Q: What does ML-DFT-r2SCAN give for PtNiTa2 (P4/mmm, no. 123)?
A: The optical reflectivity R at 450 nm is 52 %.

Q: What does ML-r2SCAN+rVV10 give for La4Te2Co (I4/mmm, no. 139)?
A: The current spin polarisation P is 1 %.

Task: estimate the ML-DFT-r2SCAN result for PtCaH3 (Pm-3m, no. 221).
Answer: Poisson's ratio 0.32

Q: What does ML-r2SCAN+U give for CrBa2SbO6 (Fm-3m, no. 225) (at T = 300 K)?
A: The upper cut-off frequency enclosing 90% of the integrated spectral thermal conductivity κ(ω) is 215 cm^-1.

Task: estimate the ML-r2SCAN+rVV10 result for InScTe2 (P2/m, no. 10).
Answer: band-gap shift per unit pressure -163 meV/GPa

Task: estimate the ML-r2SCAN+U shifted to the HSE06 gap result for CoNaAsO4 (Pnma, no. 62).
Answer: E_onset (direct absorption, α = 1/μm) 4.6 eV

Task: estimate the ML-DFT-r2SCAN result for FeVSb (F-43m, no. 216).
Answer: lattice vibrational free energy at 298 K -8 meV/atom

Q: What does ML-DFT-r2SCAN give for Cu4Pd3Mn (I4/mmm, no. 139)?
A: The width of the photon-energy range with hyperbolic dispersion is 0.00 eV.

Q: What does ML-r2SCAN+rVV10 give for Ag3Hf16Te13 (I-4m2, no. 119)?
A: The avg. Im ε_inter for λ from 800 to 2500 nm is 23.

Q: What does ML-r2SCAN+rVV10 shifted to the HSE06 gap give for Ca2KCs2Cl7 (I4/mmm, no. 139)?
A: The V-number is 47.

Task: estimate the ML-DFT-r2SCAN result for Pt6Ag5Zn2Mn (R-3m, no. 166).
Answer: width of the photon-energy range with hyperbolic dispersion 0.00 eV

Q: What does ML-DFT-r2SCAN give for Ta7C (P63/mmc, no. 194)?
A: The longitudinal wave speed cL is 4.6 km s⁻¹.